Surrogate-model predictions

We ran ML-predicted r2SCAN+rVV10 on the orthorhombic TiGe$_2$(010)/hexagonal LaGa$_2$(0001) interface and found that its work of separation is 2.3 J m-2.
When the tetragonal Mo$_3$B$_2$(110)/hexagonal TiB$_2$(10-11) interface is calculated with ML-predicted r2SCAN+rVV10, the work of separation is 5.9 J m-2.
When the monoclinic Ti$_8$Se$_3$(001)/hexagonal Cd(10-10) interface is calculated with ML-predicted r2SCAN+rVV10, the work of separation is 2 J m-2.
When the cubic SrS(100)/cubic BaSnO$_3$(110) interface is calculated with ML-predicted r2SCAN+rVV10, the work of separation is 0.7 J m-2.
We ran ML-predicted r2SCAN+rVV10 on La(111) on Zr-ended CaZrO3(010) (orthorhombic perovskite structure) (remark: this method failed a lab check: a work of adhesion's change between two substrates) and found that its work of separation is 1.6 J m-2.
We ran ML-predicted r2SCAN+rVV10 on Pm-3m Ti3InN(100) on Pnma BaCu2Se2(100) (remark: this method failed a lab check: work of separation) and found that its work of separation is 2.4 J m-2.
We ran ML-predicted r2SCAN+rVV10 on the monoclinic Pd$_7$Se$_2$(001)/tetragonal ScVO$_4$(101) interface (remark: this method failed a lab check: work of separation) and found that its work of separation is 0.9 J m-2.
When the tetragonal TiAl$_3$(101)/tetragonal Zr$_2$Si(211) interface is calculated with ML-predicted r2SCAN+rVV10, the work of separation is 3.2 J m-2.
We ran ML-predicted r2SCAN+rVV10 on P-6m2 ZrTe(10-10) on P63/mcm Ti5Si3(0001) and found that its work of separation is 1.6 J m-2.
When the orthorhombic La$_3$TaO$_7$(001)/monoclinic LaTaO$_4$(001) interface is calculated with ML-predicted r2SCAN+rVV10, the work of separation is 1.9 J m-2.
We ran ML-predicted r2SCAN+rVV10 on the orthorhombic Fe$_3$Al$_2$Si$_4$(010)/tetragonal Nb$_5$Se$_4$(100) interface and found that its work of separation is 1.9 J m-2.
When the tetragonal Ta$_2$Se(001)/orthorhombic SrCaGe(100) interface is calculated with ML-predicted r2SCAN+rVV10 (remark: this method failed a lab check: work of separation), the work of separation is 0.7 J m-2.
When the orthorhombic AgCuS(010)/double perovskite Ca$_3$WO$_6$(001) interface is calculated with ML-predicted r2SCAN+rVV10, the work of separation is 0.9 J m-2.
When the CsCl-type PrHg(110)/orthorhombic Cu$_3$Sn(100) interface is calculated with ML-predicted r2SCAN+rVV10, the work of separation is 2 J m-2.
When the chalcopyrite MgGeP$_2$(110)/monoclinic NdS$_2$(100) interface is calculated with ML-predicted r2SCAN+rVV10, the work of separation is 0.8 J m-2.
We ran ML-predicted r2SCAN+rVV10 on the hexagonal GaN(0001)A/GaSe(0001) (P6$_3$/mmc) interface and found that its work of separation is 0.6 J m-2.
When R-3 BaSnF6(01-12) on Fd-3m Gd2Ti2O7(110) is calculated with ML-predicted r2SCAN+rVV10, the work of separation is 0.9 J m-2.
When the AlB2-type YSi$_2$(11-20)/orthorhombic Ir$_2$Si(001) interface is calculated with ML-predicted r2SCAN+rVV10, the work of separation is 3.4 J m-2.
We ran ML-predicted r2SCAN+rVV10 on the tetragonal TiGa$_3$(112)/cubic RbI(110) interface (remark: this method failed a lab check: work of separation) and found that its work of separation is 0.3 J m-2.
When the hexagonal MgB$_2$(0001)/tetragonal Nb$_3$B$_2$(100) interface is calculated with ML-predicted r2SCAN+rVV10, the work of separation is 5.3 J m-2.
We ran ML-predicted r2SCAN+rVV10 on the orthorhombic RuB$_2$(001)/tetragonal KInTe$_2$(211) interface (remark: this method failed a lab check: work of separation) and found that its work of separation is 1.7 J m-2.
We ran ML-predicted r2SCAN+rVV10 on the hexagonal Zr(0001)/hexagonal AuSn(0001) interface and found that its work of separation is 3.2 J m-2.
We ran ML-predicted r2SCAN+rVV10 on the bcc W(110)/tetragonal Hf$_3$Si$_2$(111) interface and found that its work of separation is 4.7 J m-2.
When CuZn(110) on Li2SiO3(100) (lithium metasilicate structure) is calculated with ML-predicted r2SCAN+rVV10 (remark: this method failed a lab check: a work of adhesion's change between two substrates), the work of separation is 0.5 J m-2.